Machine-learning estimates, not calculations

Compound, Method, Work of separation [J/m²]
ThN(100) [Fm-3m] with a PrPt2(100) [Fd-3m] overlayer, estimated r2SCAN+rVV10, 2.34